Predictions of a model fitted to DFT for known or invented materials (not simulated directly).

- Mg$_3$Zr$_9$Ti$_4$Hg$_3$Ge (C2/m, monoclinic): ML-r²SCAN shear modulus 43.6 GPa